# Output of a DFT surrogate for possibly hypothetical materials

amorphous FeZrGaP (atomic ratio Fe:Zr:Ga:P = 69:6:5:20); ML-r²SCAN (remark: a learned potential made the glass; the modulus is about 15% above a fully relaxed glass's); Young's modulus: 140 GPa